Neural-network predictions for possibly hypothetical materials (not calculations).

When trigonal CsPbYCl$_{6}$ (cesium lead yttrium chloride) [No. 149] is calculated with ML-r²SCAN+rVV10, the effective mass of electrons is 2.4 m_e.
When tetragonal Mg$_{30}$PdVO$_{32}$ (magnesium palladium vanadium oxide) [No. 123] is calculated with ML-r²SCAN+U, the effective mass of electrons is 11 m_e.
When monoclinic Mn$_{2}$Sn$_{2}$O$_{5}$ (manganese tin oxide) [No. 7] is calculated with ML-r²SCAN+U, the effective mass of electrons is 0.7 m_e.
When trigonal SrTaPuO$_{6}$ (strontium tantalum plutonium oxide) [No. 163] is calculated with ML-r2SCAN, the effective mass of electrons is 26 m_e.